# Output of a DFT surrogate for materials that may not exist (not first-principles results)

We ran ML-r²SCAN on a (100)-oriented surface of RaCl<sub>2</sub> (radium dichloride) (Fm-3m, #225) and found that its surface formation energy is 0.25 J/m².
When Te<sub>49</sub>Sb<sub>29</sub>Ge<sub>15</sub>Ti<sub>7</sub> glass is calculated with ML-r2SCAN with HSE06's shift (remark: a learned potential made the glass; this method failed a lab check), the predicted Tauc-plot optical bandgap is 0.62 eV.
When amorphous Si71Sc29 oxide is calculated with ML-r2SCAN+rVV10 (remark: a learned potential made the glass), the density ρ is 2.64 g/cm3.
We ran ML-r2SCAN+rVV10 on cubic MgAu (100)/rhombohedral RbNdO<sub>2</sub> (10-14) (remark: this method failed a lab check) and found that its work of separation (WoS) is 0.97 J/m².
We ran ML-RPBE on the (01-11) surface of W2Pd (P-3m1) and found that its ΔE_C (RPBE) is 1.25 eV.
When migration of the O vacancy in C<sub>19</sub>H<sub>17</sub>NO<sub>3</sub> (P-1, #2) (ion charge: -2, path: the easiest) is calculated with ML-HSE06 on a learned potential's paths, the activation energy for migration is 1.12 eV.
When Se<sub>52</sub>As<sub>20</sub>S<sub>16</sub>In<sub>12</sub> glass is calculated with ML-r2SCAN+rVV10 (remark: a learned potential made the glass), the E<sub>form</sub> is -0.17 eV/atom.
We ran ML-r2SCAN+rVV10 with HSE06 band edges on cubic CdSe (110) on an orthorhombic LaScO<sub>3</sub> (001) substrate and found that its VBO (CdSe relative to LaScO<sub>3</sub>) is 1.34 eV.
When the La-Pd-Al compound La<sub>2</sub>PdAl<sub>7</sub> (P-4m2, #115) is calculated with ML-r²SCAN, the predicted band gap is 0.00 eV.
When cobalt magnesium oxide (Co<sub>2</sub>MgO<sub>4</sub>) (Cmmm, #65) is calculated with ML-HSE06, the electronic dielectric constant is 4.69.
When K<sub>2</sub>Lu<sub>2</sub>Cd<sub>2</sub>Si<sub>2</sub>O<sub>11</sub> (Pmmm, #47) is calculated with ML-r²SCAN, the formation energy is -2.55 eV/atom.
When Al<sub>2</sub>O<sub>3</sub>–SiO<sub>2</sub>–MgO glass (48.1 mol% Al<sub>2</sub>O<sub>3</sub>, 43 mol% SiO<sub>2</sub>, 8.9 mol% MgO) is calculated with an ML model of a learned potential, the density ρ is 2.69 g/cm3.
We ran ML-r2SCAN+rVV10 on C<sub>63</sub>H<sub>19</sub>Co<sub>11</sub>O<sub>7</sub> glass (density 2.503 g/cm³) (remark: a learned potential made the glass) and found that its E<sub>form</sub> is 0.18 eV/atom.
We ran ML-HSE06 + spin-orbit coupling on the junction between Zn<sub>0.5</sub>Cd<sub>0.5</sub>Se and MgS<sub>0.1875</sub>Se<sub>0.8125</sub>, strained to GaAs (001) (remark: this method failed a lab check) and found that its VBO (Zn<sub>0.5</sub>Cd<sub>0.5</sub>Se relative to MgS<sub>0.1875</sub>Se<sub>0.8125</sub>) is 0.95 eV.
When Mn3Au2Sb3 (Imm2) is calculated with ML-r²SCAN, the formation energy is -0.16 eV/atom.
When lanthanum gallium aluminum sulfide (LaGa<sub>2</sub>AlS<sub>6</sub>) (C2/c, #15) is calculated with ML-r²SCAN, the m<sub>h</sub>* is 1.27 mₑ.
When Al on Mg's site in Mg2ZnTe3 (Cc) is calculated with ML-r2SCAN+rVV10 with HSE06 band edges (remark: further charges may be stable), the (0/+) thermodynamic transition level above the valence band edge is 2.64 eV.
We ran ML-r²SCAN on C9H12N2O3S (P-1) and found that its electronic dielectric constant is 2.80.
When hexagonal WS<sub>2</sub> (0001) on a cubic Rb<sub>2</sub>S (111) substrate is calculated with ML-r2SCAN+rVV10 with HSE06 band edges, the VBO (WS<sub>2</sub> relative to Rb<sub>2</sub>S) is -0.58 eV.
When SrLa3Al4O12 (P4/mmm) is calculated with ML-r²SCAN, the incompressibility is 199 GPa.
When AgCuPO<sub>4</sub> (Pm, #6) is calculated with ML-r2SCANh, the static dielectric constant is 9.2.
We ran ML-HSE06 on KBaBi (F-43m) and found that its electronic dielectric constant is 6.63.
We ran ML-r2SCAN+rVV10 on Sr2Mg2ZrZnTe7 (C2/m) and found that its formation energy is -1.21 eV/atom.
We ran ML-r²SCAN on the Mg-Au-Ga compound Mg<sub>3</sub>Au<sub>2</sub>Ga<sub>3</sub> (Cmcm, #63) and found that its formation energy is -0.35 eV/atom.